Machine-learning estimates, not calculations

[estimated HSE06] AlN (P63mc), interstitial Se diffusion, wurtzite, charge 0: diffusion barrier = 1.28 eV
[ML-HSE06] bixbyite In2O3, Hf_In-W_In complex: binding energy at E_F = mid-gap = -0.91 eV